Estimates, from a fitted model

# ML-estimated thermal expansion coefficient [×10⁻⁶ K⁻¹]; ML-estimated formation enthalpy [eV atom⁻¹]; ML-estimated thermal conductivity [W/(m K)]; ML-estimated bulk modulus [GPa]; ML-estimated highest zone-centre phonon frequency [cm⁻¹]
Mn2Sb0.9Bi0.1, 27.2 -0.10 3.71 55 231
CdTiZrC, 8.6 -0.63 26.1 122 577
W0.82V0.18, 5.4 -0.06 130 289 269